Surrogate-model predictions

According to estimated r2SCAN+rVV10, P63/mmc Ti(10-11) on I4/mcm Ni2B(101) has a work of separation of 4.92 J/m².
At the estimated r2SCAN+rVV10 level, the C15 NdPt2(110)/orthorhombic GdAlO3(001) interface (remark: this method failed a lab check: work of separation) shows a work of separation of 2.15 J/m².
At the estimated r2SCAN+rVV10 level, P63/mcm Sc5Ge3(0001) on P63/mmc Ti2AlN(0001) shows a work of separation of 3.61 J/m².
According to estimated r2SCAN+rVV10, Fd-3m LiZn(111) on I41/amd Sn(100) has a work of separation of 1.18 J/m².
At the estimated r2SCAN+rVV10 level, ruthenium diboride-type OsB2(210) with an Y(0001) overlayer (remark: this method has passed no lab check, and failed one on pairs that react) shows a work of separation of 3.87 J/m².
At the estimated r2SCAN+rVV10 level, the monoclinic TiO(20-1)/tetragonal Sn(100) interface shows a work of separation of 1.58 J/m².
At the estimated r2SCAN+rVV10 level, the cubic CoAl(110)/fcc Al(111) interface shows a work of separation of 3.12 J/m².
According to estimated r2SCAN+rVV10, the orthorhombic YGe(010)/rutile IrO2(100) interface has a work of separation of 4.2 J/m².
According to estimated r2SCAN+rVV10, the CsCl-type TbZn(100)/tetragonal ZrO2(001) interface (remark: this method failed a lab check: work of separation) has a work of separation of 2.69 J/m².
According to estimated r2SCAN+rVV10, the tetragonal InPS4(100)/orthorhombic PtF4(010) interface has a work of separation of 1.13 J/m².
At the estimated r2SCAN+rVV10 level, the fcc Pb(110)/tetragonal BaTe2(112) interface (remark: this method failed a lab check: work of separation) shows a work of separation of 0.57 J/m².
At the estimated r2SCAN+rVV10 level, Im-3m W(110) on Fd-3m LaRu2(110) shows a work of separation of 4.91 J/m².